Estimated by a model fitted to DFT

compound; space group; case; theory; remark; result
MgO; Fm-3m; Fe on Mg's site next to interstitial Ni; ML-predicted DFT-HSE06; shallow levels aren't counted; (2-/1-) charge transition level above the VBM 6.36 eV
zinc-blende InP; F-43m; Fe on In's site next to interstitial Mn; estimated DFT-HSE06; shallow levels aren't counted; (1+/2+) charge transition level above the VBM 0.15 eV
4H-carborundum; -; pair made of an interstitial Cl atom and a C vacancy; ML-predicted DFT-HSE06; shallow levels aren't counted; (2+/3+) charge transition level above the VBM 0.55 eV
2H-aluminium nitride; -; pair made of Sn on the Al site and Ge on the Al site; estimated DFT-HSE06; shallow levels aren't counted; (0/2+) charge transition level above the VBM 3.91 eV
InGaZnO₄ (indium gallium zinc oxide); P2/m; pair made of an interstitial F atom and Ta on the In site, ordered alloy phase; surrogate DFT-HSE06; shallow levels aren't counted; (1+/2+) charge transition level above the VBM 0.27 eV
HfZrO4; Pc; P on Hf's site next to Si on Zr's site, an ordered alloy; ML-estimated DFT-HSE06; shallow levels aren't counted; (1-/1+) charge transition level above the VBM 4.29 eV
beta-trisilicon tetranitride; P6₃/m; silicon–nitrogen divacancy; ML-estimated DFT-HSE06; shallow levels aren't counted; (1+/2+) charge transition level above the VBM 0.53 eV
quartz (silicon(IV) oxide); P3₂21; pair made of Sc on the Si site and Fe on the Si site; ML-DFT-HSE06; shallow levels aren't counted; (0/1+) charge transition level above the VBM 0.65 eV
HfSiO₄ (hafnium(IV) silicate); I4₁/amd; pair made of Se on the O site and Sc on the Si site; ML-estimated DFT-HSE06; shallow levels aren't counted; (0/1+) charge transition level above the VBM 2.11 eV
o-hafnium(IV) oxide; Pca2₁; pair made of an interstitial H atom and W on the Hf site; surrogate DFT-HSE06; shallow levels aren't counted; (2+/3+) charge transition level above the VBM 2.91 eV
alpha-Al2O3; R-3c; S on O's site next to Ti on Al's site; ML-DFT-HSE06; shallow levels aren't counted; (3+/5+) charge transition level above the VBM 0.17 eV
2H-tungsten(IV) sulfide; P6₃/mmc; pair made of an interstitial Mn atom and a W vacancy; ML-DFT-HSE06; shallow levels aren't counted; (0/1+) charge transition level above the VBM 0.22 eV
c-elemental silicon; -; pair made of interstitial Si and an interstitial Li atom; ML-predicted DFT-HSE06; shallow levels aren't counted; (0/1+) charge transition level above the VBM 0.6 eV
rutile germanium(IV) oxide; P4₂/mnm; pair made of Mg on the Ge site and F on the O site; ML-DFT-HSE06; shallow levels aren't counted; (0/1+) charge transition level above the VBM 0.53 eV
wurtzite gallium mononitride; -; pair made of an interstitial Be atom and S on the N site; ML-estimated DFT-HSE06; shallow levels aren't counted; (1+/3+) charge transition level above the VBM 2.82 eV
BN (boron nitride); F-43m; pair made of an interstitial Li atom and Br on the N site; ML-DFT-HSE06; shallow levels aren't counted; (0/1+) charge transition level above the VBM 5.59 eV
monoclinic ZrO2; P21/c; Ga on Zr's site next to Mo on Zr's site; ML-estimated DFT-HSE06; shallow levels aren't counted; (3-/2-) charge transition level above the VBM 5.2 eV
zinc-blende GaAs; F-43m; Nb on Ga's site next to interstitial Be; surrogate DFT-HSE06; shallow levels aren't counted; (0/2+) charge transition level above the VBM 1 eV
zinc-blende Si₀.₅Ge₀.₅; F-43m; pair made of an interstitial vanadium atom and Ag on the Ge site, ordered alloy phase; ML-predicted DFT-HSE06; shallow levels aren't counted; (1+/2+) charge transition level above the VBM 0.03 eV
cubic diamond (carbon); -; pair made of an interstitial Cr atom and substitutional B; estimated DFT-HSE06; shallow levels aren't counted; (1-/0) charge transition level above the VBM 5.04 eV
rhombohedral perovskite lanthanum aluminium oxide; -; pair made of Lu on the Al site and Ga on the Al site; estimated DFT-HSE06; shallow levels aren't counted; (0/1+) charge transition level above the VBM 0.35 eV
wurtzite zinc monoxide; -; pair made of Cl on the O site and C on the O site; ML-predicted DFT-HSE06; shallow levels aren't counted; (1+/3+) charge transition level above the VBM 0.36 eV
cubic Y2O3; Ia-3; Cd on Y's site next to Si on Y's site; ML-estimated DFT-HSE06; shallow levels aren't counted; (4-/2-) charge transition level above the VBM 5.57 eV
rutile tin(IV) oxide; P4₂/mnm; pair made of an interstitial vanadium atom and F on the O site; surrogate DFT-HSE06; shallow levels aren't counted; (2+/3+) charge transition level above the VBM 2 eV